Properties predicted by machine learning for materials that may not exist (not simulated directly):

Formula  System  Theory  Enthalpy of solution from the pure element [eV]
aluminium (Al)  Y at infinite dilution  ML-r2SCAN  -0.67